Estimated by a model fitted to DFT

formula	theory	remark	work of separation [J/m²]
yttrium dodecaboride (111) (Fm3̄m) covered by potassium(110) (Im3̄m)	ML-r2SCAN+rVV10	-	1.5
niobium nitride (101̄0) (P6̄m2) covered by niobium(110) (Im3̄m)	ML-r2SCAN+rVV10	-	4.1
Fm-3m CoSi2(110) on I4/mmm Ca4As2O(001)	ML-r2SCAN+rVV10	this method failed a lab check: work of separation	1.1
TaRu(101) (P4/mmm) covered by dihafnium silicide (101) (I4/mcm)	ML-r2SCAN+rVV10	-	4.1
bismuth ruthenate (111) (Fd3̄m) covered by TiGa₃(101) (I4/mmm)	ML-r2SCAN+rVV10	-	3
cerium(001) bonded to anatase-type titanium dioxide (001)	ML-r2SCAN+rVV10	this method failed a lab check: a work of adhesion's change between two substrates	2.6
Nb₂AlC(0001) (P6₃/mmc) covered by Ta₄N₅(100) (I4/m)	ML-r2SCAN+rVV10	-	3.8
gallium(III) selenide (010) (Cc) covered by TiW(110) (Fd3̄m) [bcc (110)]	ML-r2SCAN+rVV10	this method failed a lab check: work of separation	2.4
zinc sulfide (0001)A (P6₃mc) [4H polytype] covered by Pt₂B(0001) (P6₃/mmc)	ML-r2SCAN+rVV10	this method failed a lab check: work of separation	1.4
germanium(111) (Fd3̄m) covered by YRh₂(111) (Fd3̄m)	ML-r2SCAN+rVV10	this method failed a lab check: work of separation	2.8
P4/mbm Mo3B2(100) on I41/amd HfSiO4(110)	ML-r2SCAN+rVV10	this method failed a lab check: work of separation	1.4
AuZn(111) (Pm3̄m) covered by dimolybdenum nitride (100) (I4₁/amd)	ML-r2SCAN+rVV10	-	2.7
CaZn₂As₂(0001) (P3̄m1) covered by chromium aluminum carbide (0001) (P6₃/mmc)	ML-r2SCAN+rVV10	this method failed a lab check: work of separation	2.6
CoPt(001) (P4/mmm) covered by rhodium monotelluride (101̄0) (P6₃/mmc)	ML-r2SCAN+rVV10	-	2.7
sodium(110) bonded to palladium silicide (101̄1)	ML-r2SCAN+rVV10	this method has passed no lab check, and failed one on pairs that react	1.5
Fm-3m Pb(100) on Pca21 CoAsS(010)	ML-r2SCAN+rVV10	this method failed a lab check: work of separation	0.8
P6/mmm VB2(10-11) on I41/amd Sn(110)	ML-r2SCAN+rVV10	-	1.5
silver sulfate (001) (Fddd) covered by Ag₃Sn(100) (Pmmn)	ML-r2SCAN+rVV10	this method failed a lab check: work of separation	0.9
boron arsenide (111)A (F4̄3m) covered by cobalt(0001) (P6₃/mmc)	ML-r2SCAN+rVV10	this method failed a lab check: work of separation	3.1
platinum(111) bonded to B-terminated hafnium diboride (0001)	ML-r2SCAN+rVV10	this method has passed no lab check, and failed one on pairs that react	4.5
MgAl₂Se₄(0001) (R3̄m) covered by tin monosulfide (100) (Pnma)	ML-r2SCAN+rVV10	-	0.3
Fm-3m ScB12(100) on R-3c LaCuO3(01-12)	ML-r2SCAN+rVV10	-	5.4
Te₂SO₇(110) (Pmn2₁) covered by ZrRu(100) (Pm3̄m)	ML-r2SCAN+rVV10	this method failed a lab check: work of separation	3.2
Im-3m Fe(110) on Fm-3m ThSe(100)	ML-r2SCAN+rVV10	-	2.5
LiZn(100) (Fd3̄m) covered by TiAlN₂(110) (P4/mmm) [rock salt (100)]	ML-r2SCAN+rVV10	-	2
zinc germanium phosphide (100) (I4̄2d) covered by LuMg(100) (Pm3̄m)	ML-r2SCAN+rVV10	this method failed a lab check: work of separation	3.5
palladium monotelluride (101̄0) (P6₃/mmc) covered by Nb₅B₆(010) (Cmmm)	ML-r2SCAN+rVV10	-	3.2
selenium(101̄0) (P3₁21) covered by zinc(0001) (P6₃/mmc)	ML-r2SCAN+rVV10	this method failed a lab check: work of separation	0.6
niobium disilicide (0001) (P6₂22) covered by indium(101) (I4/mmm)	ML-r2SCAN+rVV10	-	1.8
NiAl(110) on BaO-ended BaSnO3(001) (cubic perovskite structure)	ML-r2SCAN+rVV10	this method failed a lab check: a work of adhesion's change between two substrates	0.9
niobium-tin(110) (Pm3̄n) covered by Hf₅Te₄(100) (I4/m)	ML-r2SCAN+rVV10	-	2.8
Fm-3m Co(111) on Pm-3m LuPd(110)	ML-r2SCAN+rVV10	-	3.1